- Sc4Hf3O12 (P-1), interstitial Sc: ML-r2SCAN with HSE06 band edges (remark: further charges may be stable) trap level E_t − E_v (0/+) 5.27 eV
- Zr2TaIr3 (#71): ML-r2SCAN shear modulus G 87 GPa